ML-r2SCAN gives MgAl3SiN5 (P21) a static dielectric constant κ of 8.2.
ML-r2SCAN+rVV10 predicts that glassy zirconium titanium aluminum oxide (Ti/(Zr+Ti+Al) = 0.08, Al/(Zr+Ti+Al) = 0.07) (remark: a learned potential made the glass) has a tensile modulus of 140 GPa.